Estimates from a network trained on simulations for materials that may not exist (not simulated directly):

## ZrSc7GaGeN3 [R3m]
ML-r2SCAN results
average linear thermal expansivity at T = 300 K: 9.1 ppm/°C